Estimates, from a fitted model

ML-estimated refractive index n:
Mn3Te2Ir4W2Cl8, 2.6
R3 Rb2Ba2C3O9, 1.6
SrAs₀.₉Au₀.₁, 3.2
GdYO₃, 2.0
NaLaGe3O8, 1.8
Ti0.9Bi0.1O2, 2.6
Na2H2SO5, 1.5
Na₂Mg₂Cr₃O₁₂, 1.9